Predictions of a model fitted to DFT for known or invented materials.

According to ML-r²SCAN with HSE06's shift, glassy Y$_{0.39}$Hf$_{0.33}$Ta$_{0.28}$O$_{1.94}$ (remark: a learned potential made the glass; this method failed a lab check) has a predicted optical band gap (Tauc) of 5.04 eV. At the ML-r²SCAN with HSE06's shift level, glassy Si$_{0.39}$B$_{0.32}$Y$_{0.29}$O$_{1.69}$ (remark: a learned potential made the glass; this method failed a lab check) shows a predicted optical band gap (Tauc) of 6.62 eV. According to ML-r²SCAN with HSE06's shift, amorphous Sn63W21Ge16 oxide (remark: a learned potential made the glass; this method failed a lab check) has a predicted optical band gap (Tauc) of 3.43 eV. At the ML-r²SCAN with HSE06's shift level, glassy B$_{0.56}$Al$_{0.44}$O$_{1.5}$ (remark: a learned potential made the glass; this method failed a lab check) shows a predicted optical band gap (Tauc) of 6.88 eV. According to ML-r²SCAN with HSE06's shift, glassy Te$_{0.38}$Ge$_{0.24}$P$_{0.23}$Sb$_{0.15}$ (remark: a learned potential made the glass; this method failed a lab check) has a predicted optical band gap (Tauc) of 0.39 eV. At the ML-r²SCAN with HSE06's shift level, glassy Si$_{0.57}$Al$_{0.26}$Ca$_{0.17}$O$_{1.7}$ (remark: a learned potential made the glass; this method failed a lab check) shows a predicted optical band gap (Tauc) of 6.69 eV. According to ML-r²SCAN with HSE06's shift, glassy Ta$_{0.68}$Ti$_{0.32}$O$_{2.34}$ (remark: a learned potential made the glass; this method failed a lab check) has a predicted optical band gap (Tauc) of 4.34 eV. According to ML-r²SCAN with HSE06's shift, amorphous Y80Fe20 oxide (remark: a learned potential made the glass; this method failed a lab check) has a predicted optical band gap (Tauc) of 4.36 eV. According to ML-r²SCAN with HSE06's shift, amorphous Si60Cr32Y8 oxynitride with 25% N (remark: a learned potential made the glass; this method failed a lab check) has a predicted optical band gap (Tauc) of 3.98 eV. At the ML-r²SCAN with HSE06's shift level, amorphous Te76Ti24 oxide (remark: a learned potential made the glass; this method failed a lab check) shows a predicted optical band gap (Tauc) of 3.54 eV. According to ML-r²SCAN with HSE06's shift, glassy Si$_{0.46}$K$_{0.37}$B$_{0.09}$Ca$_{0.08}$O$_{1.32}$ (remark: a learned potential made the glass; this method failed a lab check) has a predicted optical band gap (Tauc) of 5.90 eV. At the ML-r²SCAN with HSE06's shift level, glassy Te$_{0.5}$Ag$_{0.39}$Sb$_{0.11}$ (remark: a learned potential made the glass; this method failed a lab check) shows a predicted optical band gap (Tauc) of 0.67 eV. According to ML-r²SCAN with HSE06's shift, glassy Ta$_{0.44}$La$_{0.38}$Ti$_{0.18}$O$_{2.03}$ (remark: a learned potential made the glass; this method failed a lab check) has a predicted optical band gap (Tauc) of 4.63 eV. According to ML-r²SCAN with HSE06's shift, amorphous Ba74Sc21B5 oxynitride with 10% N (remark: a learned potential made the glass; this method failed a lab check) has a predicted optical band gap (Tauc) of 3.12 eV. According to ML-r²SCAN with HSE06's shift, glassy Al$_{0.71}$Ti$_{0.29}$O$_{1.65}$ (remark: a learned potential made the glass; this method failed a lab check) has a predicted optical band gap (Tauc) of 4.31 eV. At the ML-r²SCAN with HSE06's shift level, amorphous N88B12 oxynitride with 70% N (remark: a learned potential made the glass; this method failed a lab check) shows a predicted optical band gap (Tauc) of 4.14 eV. According to ML-r²SCAN with HSE06's shift, amorphous Si38N33Nb29 oxide (remark: a learned potential made the glass; this method failed a lab check) has a predicted optical band gap (Tauc) of 4.20 eV. According to ML-r²SCAN with HSE06's shift, amorphous Zr87Ga7Al6 oxide (remark: a learned potential made the glass; this method failed a lab check) has a predicted optical band gap (Tauc) of 5.12 eV. At the ML-r²SCAN with HSE06's shift level, glassy Se$_{0.39}$Mg$_{0.34}$Te$_{0.27}$ (remark: a learned potential made the glass; this method failed a lab check) shows a predicted optical band gap (Tauc) of 1.68 eV. At the ML-r²SCAN with HSE06's shift level, glassy Al$_{0.65}$Zr$_{0.32}$Hf$_{0.03}$O$_{1.68}$ (remark: a learned potential made the glass; this method failed a lab check) shows a predicted optical band gap (Tauc) of 5.49 eV. According to ML-r²SCAN with HSE06's shift, glassy Te$_{0.64}$Si$_{0.29}$Ga$_{0.07}$ (remark: a learned potential made the glass; this method failed a lab check) has a predicted optical band gap (Tauc) of 1.17 eV. According to ML-r²SCAN with HSE06's shift, glassy Ta$_{0.61}$Hf$_{0.23}$Al$_{0.1}$Zr$_{0.06}$O$_{2.25}$ (remark: a learned potential made the glass; this method failed a lab check) has a predicted optical band gap (Tauc) of 4.79 eV. According to ML-r²SCAN with HSE06's shift, glassy Si$_{0.69}$La$_{0.25}$Sc$_{0.06}$O$_{1.85}$ (remark: a learned potential made the glass; this method failed a lab check) has a predicted optical band gap (Tauc) of 6.50 eV. According to ML-r²SCAN with HSE06's shift, glassy Si$_{0.82}$Nb$_{0.18}$O$_{2.09}$ (remark: a learned potential made the glass; this method failed a lab check) has a predicted optical band gap (Tauc) of 5.06 eV.